Values estimated by a neural network for possibly hypothetical materials:

ML-r2SCAN run on amorphous Si0.54Ta0.27Al0.19O2.04 (remark: a learned potential made the glass) finished: energy of formation per atom = -2.95 eV atom⁻¹
ML-r2SCAN+D3 run on amorphous Ge32Ga13Sb14Te41 (remark: a learned potential made the glass) finished: energy of formation per atom = -0.03 eV atom⁻¹
ML-r2SCAN run on amorphous Si76Mg24 oxide (remark: a learned potential made the glass) finished: energy of formation per atom = -2.91 eV atom⁻¹
ML-r2SCAN+D3 run on amorphous Ga0.43Ge0.07S0.5 (remark: a learned potential made the glass) finished: energy of formation per atom = -0.63 eV atom⁻¹
ML-r2SCAN+D3 run on amorphous Si16Te66Se18 (remark: a learned potential made the glass) finished: energy of formation per atom = -0.02 eV atom⁻¹
ML-r2SCAN+D3 run on amorphous Ge0.28As0.63Te0.09 (remark: a learned potential made the glass) finished: energy of formation per atom = 0.04 eV atom⁻¹
ML-r2SCAN run on amorphous silicon tantalum oxynitride (Ta/(Si+Ta) = 0.06, N/(N+O) = 0.27) (remark: a learned potential made the glass) finished: energy of formation per atom = -2.30 eV atom⁻¹
ML-r2SCAN run on amorphous magnesium yttrium oxynitride (Y/(Mg+Y) = 0.08, N/(N+O) = 0.17) (remark: a learned potential made the glass) finished: energy of formation per atom = -2.35 eV atom⁻¹
ML-r2SCAN+D3 run on amorphous Ge0.48Te0.08Se0.44 (remark: a learned potential made the glass) finished: energy of formation per atom = -0.10 eV atom⁻¹
ML-r2SCAN run on amorphous Si0.72Mg0.18Ta0.1O1.87 (remark: a learned potential made the glass) finished: energy of formation per atom = -2.91 eV atom⁻¹
ML-r2SCAN run on amorphous Al0.71La0.18Mg0.06Ge0.05O1.5 (remark: a learned potential made the glass) finished: energy of formation per atom = -3.19 eV atom⁻¹
ML-r2SCAN run on amorphous Si0.61Ta0.32Y0.07O2.12 (remark: a learned potential made the glass) finished: energy of formation per atom = -2.98 eV atom⁻¹